Surrogate-model predictions

| Crystal | System | Method | Result |
|---|---|---|---|
| wurtzite GaN | P occupying one N site and a single Cl atom replacing N on neighbouring sites | ML-HSE06 | binding energy (positive if they attract) (Cl_N(0) + P_N(0) → Cl_N–P_N(0)) 0.1 eV |
| 3C-SiC | Ge atom occupying a Si site next to substitutional O on the C sublattice | surrogate HSE06 | association energy for Ge_Si(0) + O_C(+2) → Ge_Si–O_C(+2) 0.1 eV |